# Output of a DFT surrogate for materials that may not exist (not first-principles results)

We ran ML-r²SCAN+rVV10 on cubic NbO (100) with a trigonal Te (10-10) overlayer (remark: this method failed a lab check) and found that its ideal work of separation is 2.68 J m-2.
When F-43m GaAs(110) on Cmce LaOS(111), fit 2 is calculated with ML-r²SCAN+rVV10 (remark: this method failed a lab check), the ideal work of separation is 0.56 J m-2.
When D03 Fe3Si (100) with an orthorhombic ZrGe2 (010) overlayer is calculated with ML-r²SCAN+rVV10 (remark: this method failed a lab check), the ideal work of separation is 3.87 J m-2.
When SiC (110) (F-43m) with a body-centered cubic Na (110) overlayer is calculated with ML-r²SCAN+rVV10 (remark: this method failed a lab check), the ideal work of separation is 1.39 J m-2.
We ran ML-r²SCAN+rVV10 on tetragonal Mn2Au (110) with a hexagonal Ti (0001) overlayer (remark: this method failed a lab check) and found that its ideal work of separation is 3.94 J m-2.
We ran ML-r²SCAN+rVV10 on tetragonal NbAs (001) with a cubic SrF2 (111) overlayer (remark: this method failed a lab check) and found that its ideal work of separation is 1.27 J m-2.
When rock-salt NiO (100) with a monoclinic CaGa4O7 (100) overlayer is calculated with ML-r²SCAN+rVV10 (remark: this method failed a lab check), the ideal work of separation is 1.78 J m-2.
When Pm-3m AuZn(110) on Cm ScAl3N4(010) [wurtzite (11-20)] is calculated with ML-r²SCAN+rVV10 (remark: this method failed a lab check), the ideal work of separation is 1.53 J m-2.
We ran ML-r²SCAN+rVV10 on half-Heusler LiAlSi (110) with a zircon-type NbBO4 (100) overlayer (remark: this method failed a lab check) and found that its ideal work of separation is 1.59 J m-2.
We ran ML-r²SCAN+rVV10 on monoclinic SrBi2O4 (100) with a hexagonal Pm (0001) overlayer (remark: this method failed a lab check) and found that its ideal work of separation is 1.44 J m-2.
We ran ML-r²SCAN+rVV10 on R3m InSe(0001) on P-43m Cu3NbSe4(110) (remark: this method failed a lab check) and found that its ideal work of separation is 0.38 J m-2.
We ran ML-r²SCAN+rVV10 on hexagonal SrIn2P2 (0001) with a cubic Rb2S (111) overlayer (remark: this method failed a lab check) and found that its ideal work of separation is 0.51 J m-2.
We ran ML-r²SCAN+rVV10 on orthorhombic FeAl3Si2 (100) with a tetragonal Ti3Ge (110) overlayer (remark: this method failed a lab check) and found that its ideal work of separation is 3.29 J m-2.
We ran ML-r²SCAN+rVV10 on Pmc21 AlGaN2(100) [wurtzite (11-20)] on P63/mmc Ta3AlC2(0001) (remark: this method failed a lab check) and found that its ideal work of separation is 3.72 J m-2.
We ran ML-r²SCAN+rVV10 on F-43m LiZnN(110) on Pm-3m Ca3PN(110), fit 2 (remark: this method failed a lab check) and found that its ideal work of separation is 1.44 J m-2.
When tetragonal AgInSe2 (110) with an orthorhombic BiInO3 (010) overlayer is calculated with ML-r²SCAN+rVV10 (remark: this method failed a lab check), the ideal work of separation is 1.01 J m-2.
We ran ML-r²SCAN+rVV10 on cubic GaN (110) with an α-Li3N (10-10) overlayer (remark: this method failed a lab check) and found that its ideal work of separation is 1.67 J m-2.
When cubic ZrRu (100) with a trigonal BaSb2O6 (10-12) overlayer is calculated with ML-r²SCAN+rVV10 (remark: this method failed a lab check), the ideal work of separation is 3.78 J m-2.
When SiO2 (100) (P4_12_12) with a trigonal MgBr2 (0001) overlayer is calculated with ML-r²SCAN+rVV10 (remark: this method failed a lab check), the ideal work of separation is 0.51 J m-2.
When I-42d CdSnAs2(100) on P63/mmc Ru(10-10) is calculated with ML-r²SCAN+rVV10 (remark: this method failed a lab check), the ideal work of separation is 3.00 J m-2.
When β-Mg2Si (111) with a 1:2 ordered perovskite Ba3MgNb2O9 (01-11) overlayer is calculated with ML-r²SCAN+rVV10 (remark: this method failed a lab check), the ideal work of separation is 1.41 J m-2.
We ran ML-r²SCAN+rVV10 on hexagonal CuScO2 (10-10) with a cubic CoAl2O4 (100) overlayer (remark: this method failed a lab check) and found that its ideal work of separation is 1.89 J m-2.
We ran ML-r²SCAN+rVV10 on cubic SrN2O6 (110) with a rhombohedral NdAlO3 (10-14) overlayer (remark: this method failed a lab check) and found that its ideal work of separation is 0.94 J m-2.
When P21/m MoTe2(001) on F-43m InP(110) is calculated with ML-r²SCAN+rVV10 (remark: this method failed a lab check), the ideal work of separation is 0.27 J m-2.